A fitted model's guesses for known or invented materials (not first-principles results):

According to ML-DFT-r2SCAN, BaSc6BeIn2Cu3 (space group P4/mmm) has a plasma energy ħω_p of 2.97 eV.
According to ML-DFT-r2SCAN, Nb4ZrRu (space group P4/mmm, No. 123) has a plasma energy ħω_p of 5.55 eV.
At the ML-DFT-r2SCAN level, KFe12Sb6 (space group P-31m, No. 162) shows a plasma energy ħω_p of 2.65 eV.
At the ML-DFT-r2SCAN level, Ca3MnB2Sb2Pt16 (space group I-4m2, No. 119) shows a plasma energy ħω_p of 2.90 eV.
According to ML-DFT-r2SCAN, BaNiIn5 (space group P4/mmm) has a plasma energy ħω_p of 4.90 eV.
At the ML-r2SCAN+U level, MgCu3Co4O12 (space group Im-3, No. 204) shows a plasma energy ħω_p of 1.56 eV.
According to ML-DFT-r2SCAN, La2Ni3Ir (space group R-3m, No. 166) has a plasma energy ħω_p of 3.51 eV.
According to ML-DFT-r2SCAN, Tb2Lu2PdRuAu2 (space group C2) has a plasma energy ħω_p of 4.09 eV.